Machine-learning estimates, not calculations

Formula	Theory	Remark	Interface separation energy [J/m^2]
R-3m Sb2Te3(0001) on R-3 SbI3(0001)	ML-estimated r2SCAN+rVV10	-	0.27
TiW(111) [Fd-3m] [bcc (111)] deposited on Ti<sub>6</sub>O(0001) [P-31c]	ML-estimated r2SCAN+rVV10	-	4.7
P63/mcm Sc5Si3(10-10) on Fm-3m Pd(100)	ML-estimated r2SCAN+rVV10	-	4.66
Au(100) [Fm-3m] deposited on TiRe(110) [Pm-3m]	ML-estimated r2SCAN+rVV10	-	4.09
Hf<sub>3</sub>AlN(001) [Cmcm] deposited on IrGe(011) [Pnma]	ML-estimated r2SCAN+rVV10	-	3.58
Hf<sub>3</sub>Te<sub>2</sub>(001) [I4/mmm] deposited on CdP<sub>2</sub>(010) [Pna2<sub>1</sub>]	ML-estimated r2SCAN+rVV10	this method failed a lab check: work of separation	0.34
NbIr(100) [P4/mmm] deposited on VH<sub>2</sub>(110) [Fm-3m]	ML-estimated r2SCAN+rVV10	-	3.71
P6/mmm TiB2(0001) on I-42d CuInS2(101)	ML-estimated r2SCAN+rVV10	this method failed a lab check: work of separation	3.73
P63/mmc Sr(0001) on P-3m1 AgScSe2(10-10)	ML-estimated r2SCAN+rVV10	this method failed a lab check: work of separation	1.55
LaZn<sub>5</sub>(10-10) [P6/mmm] deposited on TiH<sub>2</sub>(101) [I4/mmm]	ML-estimated r2SCAN+rVV10	-	1.59
Cmcm ScSi(010) on R3m BaTiO3(11-20)	ML-estimated r2SCAN+rVV10	this method failed a lab check: work of separation	1.51
Hf<sub>3</sub>Te<sub>2</sub>(001) [I4/mmm] deposited on NbSb<sub>2</sub>(10-1) [C2/m]	ML-estimated r2SCAN+rVV10	-	0.41
R-3m PdCoO2(01-12) on R-3m CuGaO2(01-12)	ML-estimated r2SCAN+rVV10	this method failed a lab check: work of separation	1.03
YB<sub>12</sub>(110) [Fm-3m] deposited on InF<sub>3</sub>(10-14) [R-3c]	ML-estimated r2SCAN+rVV10	this method failed a lab check: work of separation	2.63
SrBi<sub>2</sub>Ta<sub>2</sub>O<sub>9</sub>(110) [Cmc2<sub>1</sub>] deposited on CuGaSe<sub>2</sub>(101) [I-42d]	ML-estimated r2SCAN+rVV10	-	0.9
CoSn(0001) [P6/mmm] deposited on Mo<sub>2</sub>C(010) [Pbcn]	ML-estimated r2SCAN+rVV10	-	4.56
Pm-3m TmTl(110) on P-3m1 SiTe2(0001)	ML-estimated r2SCAN+rVV10	-	1.6
Cmcm NiB(111) on Pm-3m Pd3Sn(100)	ML-estimated r2SCAN+rVV10	-	3.67
Pm-3m NdZn(100) on Fm-3m Pb(100)	ML-estimated r2SCAN+rVV10	-	2.05
Zr<sub>3</sub>Al<sub>3</sub>C<sub>5</sub>(0001) [P6<sub>3</sub>/mmc] deposited on Nb(110) [Im-3m]	ML-estimated r2SCAN+rVV10	-	3.14
Y<sub>2</sub>C<sub>3</sub>(100) [I-43d] deposited on Co<sub>2</sub>MnSn(100) [Fm-3m]	ML-estimated r2SCAN+rVV10	-	2.94
AlF<sub>3</sub>(11-20) [R-3c] deposited on ScAlN<sub>2</sub>(110) [Pmc2<sub>1</sub>] [wurtzite (10-10)]	ML-estimated r2SCAN+rVV10	-	2.32
Pm-3m TmIn3(111) on R-3 ZnPtF6(01-12)	ML-estimated r2SCAN+rVV10	this method failed a lab check: work of separation	2.22
KPrO<sub>2</sub>(0001) [R-3m] deposited on ZnS(111)B [F-43m]	ML-estimated r2SCAN+rVV10	-	0.84
Pm-3m TlBr(110) on Pn-3m SiC2N4(110)	ML-estimated r2SCAN+rVV10	-	0.15
DyH<sub>2</sub>(111) [Fm-3m] deposited on Sb<sub>2</sub>TeSe<sub>2</sub>(0001) [R3m]	ML-estimated r2SCAN+rVV10	this method failed a lab check: work of separation	0.78
NbSb<sub>2</sub>(20-1) [C2/m] deposited on VB(010) [Cmcm]	ML-estimated r2SCAN+rVV10	-	3.06
Pm-3m PdCu3(111) on P-421m BaTe3(100)	ML-estimated r2SCAN+rVV10	this method failed a lab check: work of separation	1.62
LaRu<sub>2</sub>(100) [Fd-3m] deposited on Co(100) [Fm-3m]	ML-estimated r2SCAN+rVV10	-	3.56
NiSb(10-10) [P6<sub>3</sub>/mmc] deposited on PtGe<sub>2</sub>(101) [Pnnm]	ML-estimated r2SCAN+rVV10	-	1.34
TiSb<sub>2</sub>(101) [I4/mcm] deposited on SrPd<sub>2</sub>(100) [Fd-3m]	ML-estimated r2SCAN+rVV10	-	2.12
Pm-3m PdCu3(111) on P6/mmm SrPd5(10-10)	ML-estimated r2SCAN+rVV10	-	3.36